Estimates, from a fitted model

Each compound, then its ML-estimated band gap [eV]
MgSb, 0.73
V₂AgBS₁₀, 1.43
SiZr₂S₆, 2.01
LiFeSiO4, 2.81
Pd3(AsO4)2, 2.24
K₃V₇F₂₅, 3.56
Fe₀.₉₆In₀.₀₄CoCa₀.₀₃O₂ [R3̄m, no. 166], 2.26
PbY2S4, 2.00